{"formula": "Ti5Si3 on ZnO(10-10)", "xc": "ML-r²SCAN", "interface energy [J/m²]": -0.60}
{"formula": "BAs(001) covered by Sb", "xc": "ML-r²SCAN", "interface energy [J/m²]": 0.63}
{"formula": "InGaAs₂(110) covered by TaC", "xc": "ML-r²SCAN", "interface energy [J/m²]": 1.25}
{"formula": "Mo2S3 on InP(001)", "xc": "ML-r²SCAN", "interface energy [J/m²]": 0.52}
{"formula": "AlGaN₂(0001) covered by Y₅Ge₃", "xc": "ML-r²SCAN", "interface energy [J/m²]": 0.50}
{"formula": "Mo2C on β-Ga2O3(001)", "xc": "ML-r²SCAN", "interface energy [J/m²]": 2.19}
{"formula": "diamond(111) covered by EuSi₂", "xc": "ML-r²SCAN", "interface energy [J/m²]": 3.07}
{"formula": "AlSb(110) covered by PdGe", "xc": "ML-r²SCAN", "interface energy [J/m²]": 0.40}
{"formula": "Nb2Se3 on β-Ga2O3(001)", "xc": "ML-r²SCAN", "interface energy [J/m²]": 0.82}
{"formula": "V3B2 on 3C-SiC(110)", "xc": "ML-r²SCAN", "interface energy [J/m²]": 2.59}
{"formula": "ZnS(001) covered by ZrW₂", "xc": "ML-r²SCAN", "interface energy [J/m²]": 0.17}
{"formula": "diamond(111) covered by Sc₃RuC₄", "xc": "ML-r²SCAN", "interface energy [J/m²]": 2.58}